At the ML-r²SCAN+rVV10 with HSE06 band edges level, a CdSnP2(101)/Gd3GaO6(110) heterostructure (remark: 4f levels left out) shows a VBM of the film relative to the substrate of 2.13 eV.

According to ML-r²SCAN+rVV10 with HSE06 band edges, a MgGeP2(110)/LiRhO2(10-14) heterostructure has a VBM of the film relative to the substrate of 0.53 eV.

At the ML-r²SCAN+rVV10 with HSE06 band edges level, R-3m KDyS2(0001) on R-3m CdCN2(01-12), fit 2 (remark: 4f levels left out) shows a VBM of the film relative to the substrate of 2.51 eV.

At the ML-r²SCAN+rVV10 with HSE06 band edges level, Fm-3m Ar(110) on Pmc21 ScAlN2(110) [wurtzite (10-10)], fit 2 shows a VBM of the film relative to the substrate of -6.01 eV.

According to ML-r²SCAN+rVV10 with HSE06 band edges, a MgAl2Se4(0001)/HfS2(0001) heterostructure has a VBM of the film relative to the substrate of 1.28 eV.

At the ML-r²SCAN+rVV10 with HSE06 band edges level, a cubic HfO2(111)/Ba3W2O9(11-23) heterostructure shows a VBM of the film relative to the substrate of 0.46 eV.

According to ML-r²SCAN+rVV10 with HSE06 band edges, a Ba2SnO4(001)/orthorhombic BaTiO3(100) heterostructure, lattice match 2 has a VBM of the film relative to the substrate of -0.21 eV.

According to ML-r²SCAN+rVV10 with HSE06 band edges, a rhombohedral CuAlO2(01-12)/Mg2Si(110) heterostructure, lattice match 2 has a VBM of the film relative to the substrate of -1.88 eV.

According to ML-r²SCAN+rVV10 with HSE06 band edges, a Lu2O3(110)/Cu2O(110) heterostructure, lattice match 2 has a VBM of the film relative to the substrate of -2.09 eV.

At the ML-r²SCAN+rVV10 with HSE06 band edges level, a CeO2(111)/YAlO3(100) heterostructure, lattice match 2 shows a VBM of the film relative to the substrate of 0.42 eV.

According to ML-r²SCAN+rVV10 with HSE06 band edges, a GeS(100)/orthorhombic BaTiO3(100) heterostructure has a VBM of the film relative to the substrate of 2.56 eV.

At the ML-r²SCAN+rVV10 with HSE06 band edges level, a PbBrF(001)/Ba3P2O8(0001) heterostructure shows a VBM of the film relative to the substrate of -2.13 eV.